ML-r2SCAN meta-GGA predicts that a (010)-oriented monoclinic KGaSe2 surface [C2/c, No. 15] has an ionization energy of 4.82 eV.